Machine-learning estimates, not calculations

surrogate r²SCAN+rVV10 gives the Al(001)/HfN(110) interface (remark: this method has passed no lab check, and failed one on pairs that react) a work of separation of 3.03 J/m².